Surrogate-model predictions

With ML-estimated r²SCAN+rVV10, we obtain for a film of P42/mnm IrO2(100) on R-3m B6As(10-11) (remark: this method failed a lab check: work of separation) a work of separation of 4.3 J/m².
Calculations on a film of Pm-3m MgAu(100) on C2/m Sr2Ru3O10(100) with ML-estimated r²SCAN+rVV10 yield a work of separation of 3.3 J/m².
Calculations on a film of Pm-3m Ni3Si(111) on I-42d ZnSnAs2(110) with ML-estimated r²SCAN+rVV10 (remark: this method failed a lab check: work of separation) yield a work of separation of 2 J/m².
With ML-estimated r²SCAN+rVV10, we obtain for a film of Fm-3m Rh(100) on P42/m La2Pd2O5(100) (remark: this method failed a lab check: work of separation) a work of separation of 1.6 J/m².